Ba₂Ag₅Pt (Pbam) by ML-DFT-r2SCAN -> intraband plasma frequency 3.51 eV
NaMo₆Sb₂ (I4/mmm) by ML-DFT-r2SCAN -> intraband plasma frequency 3.60 eV
ScFeCu₄Ga₂ (P4/mmm) by ML-DFT-r2SCAN -> intraband plasma frequency 4.14 eV
Sc₁₀Bi₃As₃ (P-62m) by ML-DFT-r2SCAN -> intraband plasma frequency 2.15 eV
La2Cu2Al (P4/mbm) by ML-DFT-r2SCAN -> intraband plasma frequency 3.53 eV
Mn₂GaN (P6₃/mmc) by ML-DFT-r2SCAN -> intraband plasma frequency 2.63 eV
VNiCuZn (P4mm) by ML-DFT-r2SCAN -> intraband plasma frequency 4.28 eV
FeRh₄Zn₂Ge (P4/mmm) by ML-DFT-r2SCAN -> intraband plasma frequency 4.23 eV